# A fitted model's guesses for known or invented materials (not simulated directly)

ML-r²SCAN+rVV10 run on As2 Be1 Ca2 (space group Cmc21, no. 36) finished: widest phonon gap = 105 cm-1
ML-r²SCAN+rVV10 run on Ag2 O2 Si1 Te1 (space group Cmc21, no. 36) finished: widest phonon gap = 199 cm-1
ML-r2SCAN run on Ag1 Pr1 Zn4 (space group F-43m, no. 216) finished: widest phonon gap = 7 cm-1
ML-r2SCAN run on Hf7 O16 Sn1 (space group P1, no. 1) finished: widest phonon gap = 7 cm-1